Estimates for ideal, clean interfaces

Formula, Method, Remark, W_sep [J/m²]
Ca(001)/Sr-terminated SrMoO3(001) interface, ML-estimated r2SCAN+rVV10, "this method has passed no lab check, and failed one on pairs that react", 0.75
Imma BaAg2(011) on P42/mnm TaO2(100), ML-estimated r2SCAN+rVV10, -, 1.1
film of orthorhombic CaAg(010) on monoclinic CoGe(110), ML-estimated r2SCAN+rVV10, -, 2.1
film of orthorhombic MoGe2(100) on trigonal BaMg2As2(10-11), ML-estimated r2SCAN+rVV10, this method failed a lab check: work of separation, 1.06
Im-3m W(110) on Cmce Ga(100), ML-estimated r2SCAN+rVV10, -, 3.49
P6222 NbGe2(10-10) on Pm-3n Nb3Au(100), ML-estimated r2SCAN+rVV10, -, 4.23
film of hexagonal YGa2(0001) on cubic LaNi2(110), ML-estimated r2SCAN+rVV10, -, 2.7
film of cubic ZrN(100) on cubic Rb2TeCl6(100), ML-estimated r2SCAN+rVV10, this method failed a lab check: work of separation, 0.43
C2/c Li3TaO4(001) on I-4 ZnAl2Te4(100), ML-estimated r2SCAN+rVV10, -, 0.25
film of hexagonal Nb5N6(10-12) on tetragonal GeO2(101), ML-estimated r2SCAN+rVV10, this method failed a lab check: work of separation, 1.91
Tl(0001)/LaScO3(001) interface, ML-estimated r2SCAN+rVV10, this method failed a lab check: a work of adhesion's change between two substrates, 0.59
film of orthorhombic V6Si5(010) on orthorhombic Ca2Ge(001), ML-estimated r2SCAN+rVV10, this method failed a lab check: work of separation, 2.07
film of hexagonal Cd(0001) on orthorhombic ZnSb(001), ML-estimated r2SCAN+rVV10, this method failed a lab check: work of separation, 0.64
film of 1T-PtTe2(0001) on C49 HfGe2(001), ML-estimated r2SCAN+rVV10, -, 0.94
film of cubic ZrIr3(110) on columbite-type MgNb2O6(100), ML-estimated r2SCAN+rVV10, this method failed a lab check: work of separation, 1.86
film of face-centered cubic Al(100) on tetragonal Pt2Si(112), ML-estimated r2SCAN+rVV10, -, 2.98
R-3m Sb(0001) on P4/mmm PdHg(110), ML-estimated r2SCAN+rVV10, -, 1.08
film of hexagonal Dy(10-10) on tetragonal HfSiS(001), ML-estimated r2SCAN+rVV10, -, 1.78
film of Nowotny–Juza LiZnN(110) on trigonal SnSe2(0001), ML-estimated r2SCAN+rVV10, -, 0.64
film of D0a Cu3Al(100) on hexagonal Co(10-11), ML-estimated r2SCAN+rVV10, -, 4.07
film of rhombohedral B(10-11) on orthorhombic La4O4Se3(100), ML-estimated r2SCAN+rVV10, -, 1.4
film of cubic TmAu(100) on cubic CaO(100), ML-estimated r2SCAN+rVV10, this method failed a lab check: work of separation, 1.55
film of tetragonal CuInS2(110) on cubic CdTe(110), ML-estimated r2SCAN+rVV10, -, 0.37
Ga(010)/MgTiO3(10−14) interface, ML-estimated r2SCAN+rVV10, this method failed a lab check: a work of adhesion's change between two substrates, 0.63